ML estimates for known or invented materials.

With ML-r²SCAN with hybrid band edges, we obtain for a film of a-Nb0.6Sc0.4O1.8N0.2 on Ga2AsP (remark: a learned potential made the glass; this method failed a lab check) an electron injection barrier of 0.34 eV.
With ML-r²SCAN with hybrid band edges, we obtain for a film of a-Zn0.8Sr0.2O1.6N0.4 on GaN (remark: a learned potential made the glass; this method failed a lab check) an electron injection barrier of 0.56 eV.
With ML-r²SCAN with hybrid band edges, we obtain for a film of a-Zr0.7Pr0.3O1.85 on InAlAs2 (remark: a learned potential made the glass; this method failed a lab check; 4f levels left out) an electron injection barrier of 1.55 eV.
Calculations on a film of a-Be2Y2O5 on 1L WS2 with ML-r²SCAN with hybrid band edges (remark: a learned potential made the glass; this method failed a lab check) yield an electron injection barrier of 3.30 eV.
With ML-r²SCAN with hybrid band edges, we obtain for a film of a-Ta0.8Zr0.2O2 on GaN (remark: a learned potential made the glass; this method failed a lab check) an electron injection barrier of 1.24 eV.
Calculations on a film of a-Nb0.7Be0.3O2.01N0.22 on 1L WSe2 with ML-r²SCAN with hybrid band edges (remark: a learned potential made the glass; this method failed a lab check) yield an electron injection barrier of -0.33 eV.
Calculations on amorphous Hf0.9Sr0.1O1.9 on SiGe with ML-r²SCAN with hybrid band edges (remark: a learned potential made the glass; this method failed a lab check) yield an electron injection barrier of 2.13 eV.
With ML-r²SCAN with hybrid band edges, we obtain for a film of a-Ti0.6Si0.4O2 on 1L MoSe2 (remark: a learned potential made the glass; this method failed a lab check) an electron injection barrier of 0.57 eV.